These calculated values have been blurred a little, so none is exact.

The unrelaxed interfacial cleavage energy obtained with approximate r²SCAN+rVV10 for 1L-ZrSe2 in contact with Zn(10-10) is about 0.70 J m-2.
Within approximate r2SCAN meta-GGA, the work of separation with slabs frozen at the interface geometry for largely disordered La on amorphous HfO2, interfacial oxygen 7 nm⁻² (remark: a learned potential made the glass) comes to about 3.57 J m-2.
Approximate r²SCAN+rVV10 unrelaxed interfacial cleavage energy for 1L-α-In2Se3 (tetrahedral In down) in contact with graphite: 0.09 J m-2.
Based on approximate r²SCAN+rVV10, the unrelaxed interfacial cleavage energy for monolayer phosphorene on Ga(010) (remark: the sheet didn't stay whole) is estimated at 1.3 J m-2.
[approximate r2SCAN meta-GGA] The work of separation with slabs frozen at the interface geometry for FeNb on amorphous ZrO2 (remark: a learned potential made the glass) is 3.04 J m-2.
Using approximate r²SCAN+rVV10, we find that the unrelaxed interfacial cleavage energy for 1L-PtTe2 in contact with Ag(110) is 0.68 J m-2.
Method: approximate r²SCAN+rVV10; property: unrelaxed interfacial cleavage energy; structure: 1L-ZrSe3 in contact with NiTe2; value: 0.22 J m-2.
In the case of Ru3Ir on amorphous HfO2 (remark: a learned potential made the glass), the work of separation with slabs frozen at the interface geometry from approximate r2SCAN meta-GGA is about 2.42 J m-2.
Entry for 1L-phosphorene in contact with TiN(110) (remark: the sheet didn't stay whole): approximate r²SCAN+rVV10 unrelaxed interfacial cleavage energy = about 2.0 J m-2.
The table lists the approximate r²SCAN+rVV10 unrelaxed interfacial cleavage energy for 1L-PbI2 in contact with Td-WTe2 as about 0.00 J m-2.
Modelling crystalline WN on amorphous HfO2, interfacial oxygen 7 nm⁻² (remark: a learned potential made the glass) with approximate r2SCAN meta-GGA, one finds that the work of separation with slabs frozen at the interface geometry is 3.81 J m-2.
Next is crystalline Be on amorphous HfO2, interfacial oxygen 4.5 nm⁻² (remark: a learned potential made the glass), where approximate r2SCAN meta-GGA puts the work of separation with slabs frozen at the interface geometry at about 2.73 J m-2.
Going by approximate r2SCAN meta-GGA, the work of separation with slabs frozen at the interface geometry for W3Ti on amorphous Al2O3 (remark: a learned potential made the glass) should be about 2.9 J m-2.
Approximate r²SCAN+rVV10 unrelaxed interfacial cleavage energy for 1L-PtS2 in contact with Ni(100): about 2.23 J m-2.
For La3Cd on amorphous HfO2 (remark: a learned potential made the glass), the work of separation with slabs frozen at the interface geometry at the approximate r2SCAN meta-GGA level of theory is about 3.4 J m-2.
The work of separation with slabs frozen at the interface geometry obtained with approximate r2SCAN meta-GGA for CrTa on amorphous ZrO2 (remark: a learned potential made the glass) is 3.9 J m-2.
For reference, the approximate r2SCAN meta-GGA work of separation with slabs frozen at the interface geometry for Sc3Mo on amorphous SiO2 (remark: a learned potential made the glass) is 3.42 J m-2.
